| compound | symmetry | case | functional | ΔEf [eV] |
|---|---|---|---|---|
| O14PRu4Sb3 | #65 | neutral missing O atom, O-rich growth conditions | ML-DFT-r2SCAN | 3.23 |